Values estimated by a neural network (not first-principles results)

ML-r²SCAN+rVV10 predicts that P6_3/mmc Cr2AlC(0001) on a P6_3mc AlN(10-10) substrate (remark: this method failed a lab check) has a W_sep of 2.98 J/m².

ML-HSE06 gives trigonal SnCa3TeO6 [P321] an electronic part of the relative permittivity (ε_el) of 3.93.

ML-r²SCAN+rVV10 gives Fe(110) on TiSi2(010) (C54 structure) (remark: this method failed a lab check) a W_sep of 3.91 J/m².

ML-HSE06 + spin-orbit coupling gives the In0.0625Al0.9375P0.9375Sb0.0625/Si0.75Ge0.25 heterojunction grown on Si0.5Ge0.5(001) (remark: this method failed a lab check) a CBO (second layer − the first layer) of -0.06 eV.

ML-r²SCAN+rVV10 predicts that C18H17N3O [P21] has a conduction-band effective mass of 6.7 m_0.

ML-r²SCAN predicts that tetragonal InZnNb6Mn6Zr4 [P422] (remark: without LO-TO splitting) has a highest phonon wavenumber at q = 0 (without LO–TO splitting) of 291 cm-1.

ML-r²SCAN with HSE06's shift predicts that glassy Ta2O5–Lu2O3–La2O3 (42 mol% Ta2O5, 33 mol% Lu2O3, 25 mol% La2O3) (remark: a learned potential made the glass; this method failed a lab check) has an estimated optical gap E_opt from Tauc extrapolation of 5.03 eV.

ML-r²SCAN with HSE06's shift predicts that glassy Al2O3–SiO2–BaO (36.1 mol% Al2O3, 40.8 mol% SiO2, 23.1 mol% BaO) (remark: a learned potential made the glass; this method failed a lab check) has an estimated optical gap E_opt from Tauc extrapolation of 6.08 eV.

ML-r²SCAN with HSE06's shift predicts that amorphous Sb35Mg31As7Nb27 (remark: a learned potential made the glass; this method failed a lab check) has an estimated optical gap E_opt from Tauc extrapolation of 1.79 eV.

ML-HSE06 gives Si on Ga's site in Sr2ScGaS5 [Cmc21] (remark: further charges may be stable) a transition level ε(+1/0) measured from the VBM of 2.51 eV.

ML-r²SCAN+rVV10 gives monoclinic InPrRb2Cl6 [P2_1/c] (remark: 4f levels left out) an estimated electronic band gap of 3.52 eV.

ML-r²SCAN predicts that the (100) orthorhombic GaNi3Mn surface [Amm2] has a surface energy γ of 1.85 J/m².

ML-HSE06 predicts that triclinic PrK2SbS4 [P-1] (remark: 4f levels left out) has an estimated electronic band gap of 2.38 eV.

ML-r²SCAN+rVV10 gives P-3m1 CaMg2As2(0001) on a P4/nmm HfSiS(001) substrate (remark: this method failed a lab check) a W_sep of 0.56 J/m².

ML-r²SCAN+rVV10 gives P4/mmm TiAl(110) on a P-6m2 WC(11-20) substrate, lattice match 4 (remark: this method failed a lab check) a W_sep of 4.51 J/m².

ML-r²SCAN predicts that Zr5Mn2NiGeSb8 [C2/m] has a modulus of elasticity in shear of 54 GPa.